Surrogate-model predictions for possibly hypothetical materials:

ML-r2SCAN run on YCuAuZn2 in #129 finished: reflectance (450 nm) = 52.4 %
ML-r2SCAN run on HfTiP2 in #164 finished: reflectance (450 nm) = 42.8 %
ML-r2SCAN run on Y2Cu2Al in #71 finished: reflectance (450 nm) = 46.2 %
ML-r2SCAN run on Cu4PtRhW4 in P3 finished: reflectance (450 nm) = 57.1 %